Approximate values from a learned model for real and hypothetical materials.

VTe2/monolayer BiOBr junction; ML-r2SCAN+rVV10 with HSE06 band edges (remark: this method failed a lab check); electron barrier -0.01 eV
Mg3Be3Si3N8 (P1); ML-r²SCAN (remark: without LO-TO splitting); highest zone-center phonon frequency 966 cm-1
Sn2S3 (001)/tetragonal HfO2 (101) heterojunction; ML-r2SCAN+rVV10 with HSE06 band edges; valence offset (film less substrate) 2.86 eV
LuPO4 (110) with a Sc5Ge3 (0001) overlayer; ML-r2SCAN+rVV10 (remark: this method failed a lab check); work of separation 1.17 J/m²